The following values are all machine-learning estimates of the named functional's results, rather than calculations or measurements. Some random noise has been added.

With ML-predicted HSE06, the pair binding energy (energy of the isolated neutral defects minus that of the neutral pair) for the nearest-neighbour configuration of a single W atom replacing Ga and a single Cr interstitial in β-Ga2O3 is 0.6 eV.
For a single Ta interstitial and the Ru interstitial in adjacent positions in the InGaAs2 (P-4m2) lattice, we find the ML-predicted HSE06 binding energy (energy released when two neutral defects form a neutral pair) to be 2.4 eV.
The ML-predicted HSE06 number for the binding energy (separated minus paired, all defects neutral) of In2O3 (Ia-3) containing substitutional Y on the In site and an interstitial Na atom as nearest neighbours is 0.7 eV.
For the association energy (energy released on pairing, with all species neutral) of a defect pair in monolayer MoTe2 with W on the Te sublattice next to substitutional Mn on the Te site, ML-predicted HSE06 yields 1.3 eV.
The pair binding energy that ML-predicted HSE06 assigns to one Zn atom in an interstitial position paired with an interstitial Mo atom at nearest-neighbour distance in In0.5Ga0.5As, with In and Ga in alternate (001) planes (the real alloy is mostly random) (remark: all defects neutral) is 0.9 eV.
For interstitial Mn and As on the W sublattice on neighbouring sites in bulk 2H-WS2, we find the ML-predicted HSE06 pair stabilization energy (energy saved by combining two neutral defects into a neutral complex) to be about 2.1 eV.
If ML-predicted HSE06 is used for a single Cl interstitial and substitutional Sb on the O site in adjacent positions in the zircon, ZrSiO4 lattice, the resulting pair stabilization energy (energy saved by combining two neutral defects into a neutral complex) is 2.9 eV.
